glassy Zr₀.₅₂Si₀.₃₃Y₀.₁₅OxNy (N/(N+O) = 0.49); ML-r2SCAN with HSE06's shift (remark: a learned potential made the glass; this method failed a lab check); predicted E_Tauc 3.44 eV
Cs2TlIrCl6 in Fm-3m; ML-r2SCAN+rVV10; electron band mass 0.61 mₑ
CuAlGeSe₄(100) surface in I4̄, #82; ML-r2SCAN+rVV10; ionization energy 5.61 eV
FeZn5 in Cm; ML-r²SCAN; direction-averaged coefficient of linear thermal expansion (CLTE) at room temperature 20.5 ppm/°C
ordered BeTe₀.₅S₀.₅ in I4̄2d, #122; ML-HSEsol; high-frequency dielectric constant 6.03
non-crystalline B₁₇Zr₈₃; ML-r²SCAN (remark: a learned potential made the glass); formation energy per atom -0.05 eV atom⁻¹
amorphous Mg52Al48 oxide; an ML model of a learned potential; mass density 2.89 g/cm3
Na₂HfSi₃O₉ in P6₃/m, #176; ML-r²SCAN; K0 75 GPa